A fitted model's guesses (not simulated directly):

With ML-r2SCAN with HSE06's shift, we obtain for amorphous 60.3ZrO2·33.9TiO2·5.8Nb2O5 (remark: a learned potential made the glass; this method failed a lab check) a predicted E_g (Tauc) of 4.27 eV.
Calculations on amorphous Zn42Ga8Te14Se36 with ML-r2SCAN with HSE06's shift (remark: a learned potential made the glass; this method failed a lab check) yield a predicted E_g (Tauc) of 1.59 eV.
Calculations on amorphous Si0.62Al0.33Hf0.05O0.597N0.825 with ML-r2SCAN with HSE06's shift (remark: a learned potential made the glass; this method failed a lab check) yield a predicted E_g (Tauc) of 4.47 eV.
With ML-r2SCAN with HSE06's shift, we obtain for amorphous P42Al34Na24 oxide (remark: a learned potential made the glass; this method failed a lab check) a predicted E_g (Tauc) of 6.77 eV.
Calculations on amorphous 72.6PbO·17.8La2O3·9.6B2O3 with ML-r2SCAN with HSE06's shift (remark: a learned potential made the glass; this method failed a lab check) yield a predicted E_g (Tauc) of 2.79 eV.
Calculations on amorphous Mo75Hf25 oxide with ML-r2SCAN with HSE06's shift (remark: a learned potential made the glass; this method failed a lab check) yield a predicted E_g (Tauc) of 4.02 eV.
With ML-r2SCAN with HSE06's shift, we obtain for amorphous 69.7WO3·14.3Al2O3·16GeO2 (remark: a learned potential made the glass; this method failed a lab check) a predicted E_g (Tauc) of 4.26 eV.
With ML-r2SCAN with HSE06's shift, we obtain for amorphous Ge13S68Te19 (remark: a learned potential made the glass; this method failed a lab check) a predicted E_g (Tauc) of 1.41 eV.